Machine-learning estimates, not calculations

film of TiRu(111) on MoSi2(001) by ML-estimated r2SCAN+rVV10 => work of separation 4.9 J/m²
film of YGe3(010) on ZrSe3(101) by ML-estimated r2SCAN+rVV10 (remark: this method failed a lab check: work of separation) => work of separation 2.87 J/m²
P63/mcm Hf5Ge3(10-10) on Cmcm Hf3AlN(010) by ML-estimated r2SCAN+rVV10 => work of separation 4.08 J/m²
film of K3P(10-10) on Li2S(110) by ML-estimated r2SCAN+rVV10 => work of separation 0.39 J/m²